Estimated by a model fitted to DFT

1. GaAs, nearest-neighbor Cl_i–Cd_Ga pair: ML-DFT-HSE06 complex binding energy (energy released on pairing) for (Cd_Ga–Cl_i)^{-} from Cd_Ga^{-} + Cl_i^{0} 0.24 eV
2. β-Si3N4, nearest-neighbor Be_Si–Al_Si pair: estimated DFT-HSE06 complex binding energy (energy released on pairing) for neutral defects 0.6 eV
3. monoclinic HfO2 in P2_1/c, nearest-neighbor Cr_i–W_Hf pair: ML-predicted DFT-HSE06 complex binding energy (energy released on pairing) for (W_Hf–Cr_i)^{4+} from W_Hf^{2+} + Cr_i^{2+} -0.55 eV
4. GaN, nearest-neighbor Fe_i–Be_Ga pair: ML-predicted DFT-HSE06 complex binding energy (energy released on pairing) for (Be_Ga–Fe_i)^{2+} from Be_Ga^{0} + Fe_i^{2+} 2.07 eV
5. zinc-blende aluminum arsenide, Br substituting for As adjacent to the O interstitial: ML-predicted DFT-HSE06 complex binding energy (energy released on pairing) for neutral defects 0.35 eV
6. GaP, nearest-neighbor Se_P–Cl_P pair: estimated DFT-HSE06 complex binding energy (energy released on pairing) for (Cl_P–Se_P)^{+} from Cl_P^{0} + Se_P^{+} 0.28 eV
7. Ge, nearest-neighbor Fe_i–Te_Ge pair: surrogate DFT-HSE06 complex binding energy (energy released on pairing) for (Te_Ge–Fe_i)^{2+} from Te_Ge^{2+} + Fe_i^{0} 0.06 eV
8. rhombohedral perovskite LaAlO3, nearest-neighbor Sc_La–Re_La pair: ML-predicted DFT-HSE06 complex binding energy (energy released on pairing) for (Re_La–Sc_La)^{0} from Re_La^{0} + Sc_La^{0} 0.17 eV
9. tetragonal SnO, nearest-neighbor F_i–Ti_Sn pair: ML-estimated DFT-HSE06 complex binding energy (energy released on pairing) for Fermi energy at mid-gap 0.21 eV
10. β-Ga2O3 in C2/m, As on O's site next to a vacancy of Ga: ML-estimated DFT-HSE06 complex binding energy (energy released on pairing) for (As_O–V_Ga)^{4-} from As_O^{-} + V_Ga^{3-} -0.14 eV
11. 4H-SiC, nearest-neighbor V_Si–Ag_Si pair: surrogate DFT-HSE06 complex binding energy (energy released on pairing) for Fermi energy at the valence band edge 1.69 eV
12. ZnTe in F-43m, B on Zn's site next to Zn on Te's site: surrogate DFT-HSE06 complex binding energy (energy released on pairing) for neutral defects 1.62 eV
13. MgO in Fm-3m, Na on Mg's site next to P on O's site: ML-estimated DFT-HSE06 complex binding energy (energy released on pairing) for Fermi energy at the conduction band edge -0.5 eV
14. AlN, nearest-neighbor Zr_Al–Mn_Al pair: ML-predicted DFT-HSE06 complex binding energy (energy released on pairing) for (Mn_Al–Zr_Al)^{+} from Mn_Al^{0} + Zr_Al^{+} 0.22 eV
15. InGaZnO4 in P2/m, nearest-neighbor Fe_Ga–B_Ga pair, ordered alloy: ML-estimated DFT-HSE06 complex binding energy (energy released on pairing) for (B_Ga–Fe_Ga)^{0} from B_Ga^{0} + Fe_Ga^{0} 0.11 eV
16. CuAu-type In0.5Ga0.5As, nearest-neighbor Zn_Ga–Ti_Ga pair, ordered alloy: estimated DFT-HSE06 complex binding energy (energy released on pairing) for neutral defects 0.91 eV
17. baddeleyite (ZrO2), nearest-neighbor Ca_Zr–B_Zr pair: ML-estimated DFT-HSE06 complex binding energy (energy released on pairing) for (B_Zr–Ca_Zr)^{+} from B_Zr^{+} + Ca_Zr^{0} 1.55 eV
18. InP, nearest-neighbor Co_i–In_P pair: ML-DFT-HSE06 complex binding energy (energy released on pairing) for (In_P–Co_i)^{-} from In_P^{2-} + Co_i^{+} 0.96 eV
19. alpha-Al2O3 in R-3c, Li on Al's site next to interstitial Ni: ML-predicted DFT-HSE06 complex binding energy (energy released on pairing) for (Li_Al–Ni_i)^{0} from Li_Al^{2-} + Ni_i^{2+} 2.67 eV
20. rutile SnO2 in P42/mnm, As on O's site next to N on O's site: surrogate DFT-HSE06 complex binding energy (energy released on pairing) for (As_O–N_O)^{5+} from As_O^{5+} + N_O^{0} 1.79 eV
21. h-BN in P6_3/mmc, nearest-neighbor Y_B–Ti_B pair: estimated DFT-HSE06 complex binding energy (energy released on pairing) for Fermi energy at mid-gap 0.79 eV
22. ZnO, nearest-neighbor Co_i–As_Zn pair: ML-predicted DFT-HSE06 complex binding energy (energy released on pairing) for Fermi energy at mid-gap -0.5 eV
23. zinc-blende ZnS in F-43m, B on Zn's site next to Y on Zn's site: ML-DFT-HSE06 complex binding energy (energy released on pairing) for (B_Zn–Y_Zn)^{2+} from B_Zn^{+} + Y_Zn^{+} -0.08 eV
24. Si, nearest-neighbor Cl_i–Ag_Si pair: ML-DFT-HSE06 complex binding energy (energy released on pairing) for Fermi energy at mid-gap 1.06 eV
25. Si2N2O in Cmc2_1, nearest-neighbor Mg_Si–Ga_Si pair: surrogate DFT-HSE06 complex binding energy (energy released on pairing) for (Ga_Si–Mg_Si)^{+} from Ga_Si^{0} + Mg_Si^{+} 0.79 eV
26. alpha-quartz SiO2 in P3221, B on Si's site next to Ba on Si's site: ML-DFT-HSE06 complex binding energy (energy released on pairing) for Fermi energy at the valence band edge 1.75 eV
27. α-CaF2, nearest-neighbor Y_Ca–Se_F pair: ML-predicted DFT-HSE06 complex binding energy (energy released on pairing) for (Se_F–Y_Ca)^{3+} from Se_F^{2+} + Y_Ca^{+} -0.75 eV
28. tetragonal SrTiO3 in I4/mcm, Sb on Sr's site next to interstitial H: estimated DFT-HSE06 complex binding energy (energy released on pairing) for Fermi level at the host's own trapped hole's level 0.29 eV
29. cubic BAs, nearest-neighbor Co_i–Ag_B pair: ML-DFT-HSE06 complex binding energy (energy released on pairing) for (Ag_B–Co_i)^{0} from Ag_B^{-} + Co_i^{+} 1.03 eV
30. 2H-WSe2, nearest-neighbor N_i–Li_W pair: surrogate DFT-HSE06 complex binding energy (energy released on pairing) for (Li_W–N_i)^{0} from Li_W^{-} + N_i^{+} 2.34 eV
31. ordered Hf0.5Zr0.5O2 in Pc, nearest-neighbor Na_i–H_i pair, ordered alloy: ML-DFT-HSE06 complex binding energy (energy released on pairing) for Fermi energy at mid-gap -0.08 eV
32. quartz-type GeO2, nearest-neighbor Cr_i–N_O pair: estimated DFT-HSE06 complex binding energy (energy released on pairing) for neutral defects 2.41 eV